ML estimates for possibly hypothetical materials (not first-principles results)

Formula	Symmetry	Functional	Surface energy [J m-2]
cubic LaBiAg(211) surface	P213	ML-RPBE	0.50